Task: estimate the ML model of the study of adsorption in HSE06+D4 (starting from r2SCAN's structures) result for a (001) slab of lithium mercury gallium sulfide LiHg2GaS4 (I-42m, tetragonal).
Answer: energy change on hydrogen adsorption using the HSE06 hybrid functional with Grimme's D4 dispersion 0.87 eV

Q: What does ML-DFT (r2SCAN) give for a (101) slab of Sm-Ni-Cd compound Sm2Ni2Cd (Cmmm, orthorhombic)?
A: The adsorption energy of OH calculated with the r²SCAN functional is -1.94 eV.

Q: What does ML-RPBE give for a (111)-oriented pyrochlore Y2Mn2O7 surface?
A: The RPBE adsorption energy of Cl is -0.50 eV.

Q: What does ML-RPBE give for the (111) surface of YCo2As (Fm-3m)?
A: The E_ads of CH3 (RPBE) is 0.43 eV.